Estimated by a model fitted to DFT

compound	space group	system	functional	result
ordered Hf<sub>0.5</sub>Zr<sub>0.5</sub>O<sub>2</sub>	Pc	Al<sub>Hf</sub>-Lu<sub>Zr</sub> pair, modeled as an ordered alloy	ML-estimated HSE	E<sub>b</sub> (neutral pair from neutral constituents, isolated defects minus complex) 1.21 eV
4H-silicon carbide	P6<sub>3</sub>mc	Cl<sub>C</sub>-W<sub>C</sub> pair	surrogate HSE	E<sub>b</sub> (neutral pair from neutral constituents, isolated defects minus complex) 0.76 eV
C (carbon)	Fd-3m	pair made of a boron substitutional and a vanadium substitutional	ML-HSE	E<sub>b</sub> ((B<sub>C</sub>-vanadium<sub>C</sub>)<sup>×</sup> from B<sub>C</sub>′ + vanadium<sub>C</sub><sup>•</sup>, isolated defects minus complex) 1.29 eV
wurtzite gallium nitride	P6<sub>3</sub>mc	Hf<sub>Ga</sub>-S<sub>N</sub> pair	ML-HSE	E<sub>b</sub> ((Hf<sub>Ga</sub>-S<sub>N</sub>)<sup>••</sup> from Hf<sub>Ga</sub><sup>•</sup> + S<sub>N</sub><sup>•</sup>, isolated defects minus complex) -0.75 eV
wurtzite aluminum nitride	-	O<sub>N</sub>-Mn<sub>i</sub> pair	surrogate HSE	E<sub>b</sub> ((O<sub>N</sub>-Mn<sub>i</sub>)<sup>•••</sup> from O<sub>N</sub><sup>•</sup> + Mn<sub>i</sub><sup>••</sup>, isolated defects minus complex) -1.31 eV
monoclinic zirconia	P2<sub>1</sub>/c	Fe<sub>Zr</sub>-N<sub>i</sub> pair	estimated HSE	E<sub>b</sub> (Fermi level at the host's own trapped hole's level, isolated defects minus complex) 0.32 eV
α-alumina	-	Ni<sub>Al</sub>-Zr<sub>Al</sub> pair	ML-predicted HSE	E<sub>b</sub> ((Ni<sub>Al</sub>-Zr<sub>Al</sub>)<sup>••</sup> from Ni<sub>Al</sub><sup>•</sup> + Zr<sub>Al</sub><sup>•</sup>, isolated defects minus complex) -0.27 eV
zinc blende Si<sub>0.5</sub>Ge<sub>0.5</sub>	F-43m	pair made of vanadium at the germanium position and the vanadium interstitial, modeled as an ordered alloy	ML-HSE	E<sub>b</sub> ((vanadium<sub>Ge</sub>-vanadium<sub>i</sub>)<sup>••</sup> from vanadium<sub>Ge</sub><sup>•</sup> + vanadium<sub>i</sub><sup>•</sup>, isolated defects minus complex) 0.65 eV
wurtzite beryllium oxide	P6<sub>3</sub>mc	C<sub>Be</sub>-v<sub>Be</sub> pair	ML-estimated HSE	E<sub>b</sub> ((C<sub>Be</sub>-v<sub>Be</sub>)′′ from C<sub>Be</sub><sup>×</sup> + v<sub>Be</sub>′′, isolated defects minus complex) 0.6 eV
monoclinic hafnium oxide	P2<sub>1</sub>/c	Al<sub>Hf</sub>-Re<sub>Hf</sub> pair	ML-predicted HSE	E<sub>b</sub> ((Al<sub>Hf</sub>-Re<sub>Hf</sub>)′ from Al<sub>Hf</sub>′ + Re<sub>Hf</sub><sup>×</sup>, isolated defects minus complex) 0.09 eV
quartz (silica)	P3<sub>2</sub>21	B<sub>Si</sub>-Sc<sub>Si</sub> pair	estimated HSE	E<sub>b</sub> ((B<sub>Si</sub>-Sc<sub>Si</sub>)<sup>×</sup> from B<sub>Si</sub><sup>×</sup> + Sc<sub>Si</sub><sup>×</sup>, isolated defects minus complex) 1.49 eV
beta-gallium oxide	C2/m	N<sub>O</sub>-C<sub>i</sub> pair	ML-estimated HSE	E<sub>b</sub> (Fermi energy at mid-gap, isolated defects minus complex) 1.94 eV
ZB gallium arsenide	-	B<sub>Ga</sub>-F<sub>As</sub> pair	ML-predicted HSE	E<sub>b</sub> (neutral pair from neutral constituents, isolated defects minus complex) 0.47 eV
diamond cubic Si	Fd-3m	As on Si's site next to interstitial Li	surrogate HSE	E<sub>b</sub> ((As<sub>Si</sub>-Li<sub>i</sub>)<sup>×</sup> from As<sub>Si</sub><sup>•</sup> + Li<sub>i</sub><sup>•</sup> + 2 e⁻, isolated defects minus complex) 0.04 eV
zinc blende gallium phosphide	F-43m	Hf<sub>Ga</sub>-F<sub>i</sub> pair	ML-predicted HSE	E<sub>b</sub> ((Hf<sub>Ga</sub>-F<sub>i</sub>)<sup>×</sup> from Hf<sub>Ga</sub><sup>•</sup> + F<sub>i</sub>′, isolated defects minus complex) 0.8 eV
beta-silicon nitride	-	C<sub>N</sub>-C<sub>Si</sub> pair	ML-predicted HSE	E<sub>b</sub> (neutral pair from neutral constituents, isolated defects minus complex) 1.45 eV
bixbyite yttrium oxide	-	La<sub>Y</sub>-Mn<sub>i</sub> pair	surrogate HSE	E<sub>b</sub> (neutral pair from neutral constituents, isolated defects minus complex) 0.13 eV
rock salt magnesium oxide	-	As<sub>Mg</sub>-Re<sub>Mg</sub> pair	ML-estimated HSE	E<sub>b</sub> ((As<sub>Mg</sub>-Re<sub>Mg</sub>)<sup>×</sup> from As<sub>Mg</sub>′ + Re<sub>Mg</sub><sup>•</sup>, isolated defects minus complex) 1.59 eV
diamond-cubic germanium	Fd-3m	S<sub>Ge</sub>-Be<sub>i</sub> pair	estimated HSE	E<sub>b</sub> (Fermi energy at the conduction band edge, isolated defects minus complex) 1.43 eV
alpha-quartz germanium dioxide	P3<sub>1</sub>21	Ag<sub>Ge</sub>-Fe<sub>i</sub> pair	ML-predicted HSE	E<sub>b</sub> (Fermi energy at the conduction band edge, isolated defects minus complex) 1.61 eV
InGaZnO4	P2/m	N on O's site next to Na on Zn's site, an ordered alloy	estimated HSE	E<sub>b</sub> ((N<sub>O</sub>-Na<sub>Zn</sub>)′′ from N<sub>O</sub>′ + Na<sub>Zn</sub>′, isolated defects minus complex) -0.85 eV
tungstenite (tungsten disulfide)	P6<sub>3</sub>/mmc	H<sub>i</sub>-Na<sub>i</sub> pair	surrogate HSE	E<sub>b</sub> ((H<sub>i</sub>-Na<sub>i</sub>)<sup>×</sup> from H<sub>i</sub>′ + Na<sub>i</sub><sup>•</sup>, isolated defects minus complex) 1 eV
anatase titanium dioxide	I4<sub>1</sub>/amd	N<sub>O</sub>-Sn<sub>Ti</sub> pair	ML-HSE	E<sub>b</sub> ((N<sub>O</sub>-Sn<sub>Ti</sub>)′ from N<sub>O</sub>′ + Sn<sub>Ti</sub><sup>×</sup>, isolated defects minus complex) 0.07 eV